According to ML-HSE, monoclinic Sr₂InAuS₄O₁₆ (No. 12) has an estimated band gap of 3.95 eV.